Estimates for ideal, clean interfaces

## Cmc21 MoP2(111) on P63/mcm Hf5Si3(10-11)
ML-r²SCAN+rVV10 results
work of separation: 3.15 J/m²

## film of Mg(0001) on CoPt(101)
ML-r²SCAN+rVV10 results
work of separation: 3.03 J/m²

## film of SrZnO2(001) on La2Pd2O5(100)
ML-r²SCAN+rVV10 results
work of separation: 1.67 J/m²

## film of Ti2O(10-10) on Ag(111)
ML-r²SCAN+rVV10 results
work of separation: 3.22 J/m²

## Ia-3 La2O3(110) on Pna21 BiInO3(100)
ML-r²SCAN+rVV10 results
work of separation: 1.37 J/m²

## film of TmTl(100) on YPd3(100)
ML-r²SCAN+rVV10 results
work of separation: 3.69 J/m²

## Imma Zn2SnO4(010) [spinel (110)] on F-43m SiC(110)
ML-r²SCAN+rVV10 results
work of separation: 4.63 J/m²

## film of CaI2(0001) on BaAl2O4(0001)
ML-r²SCAN+rVV10 results
work of separation: 0.24 J/m²

## film of Ga(010) on orthorhombic perovskite-type LaInO3(001)
ML-r²SCAN+rVV10 results
remark: this method failed a lab check: a work of adhesion's change between two substrates
work of separation: 1.41 J/m²

## film of Cr2AlC(0001) on Co2FeSi(110)
ML-r²SCAN+rVV10 results
work of separation: 5.43 J/m²

## film of PdCoO2(0001) on VB2(10-12)
ML-r²SCAN+rVV10 results
work of separation: 4.91 J/m²

## Pm-3n Mo3Si(110) on I4/mmm Ca4Bi2O(001)
ML-r²SCAN+rVV10 results
remark: this method failed a lab check: work of separation
work of separation: 1.58 J/m²

## Pd(001) on Y2Si2O7(110) (thortveitite structure)
ML-r²SCAN+rVV10 results
remark: this method failed a lab check: a work of adhesion's change between two substrates
work of separation: 1.16 J/m²

## film of HfPdSn(100) on NaRhO2(10-14)
ML-r²SCAN+rVV10 results
work of separation: 1.86 J/m²

## film of Ca(001) on ζ-Fe2N-type V2C(110)
ML-r²SCAN+rVV10 results
remark: this method has passed no lab check, and failed one on pairs that react
work of separation: 2.25 J/m²

## film of RuAl(110) on BaSnO3(100)
ML-r²SCAN+rVV10 results
remark: this method failed a lab check: work of separation
work of separation: 2.09 J/m²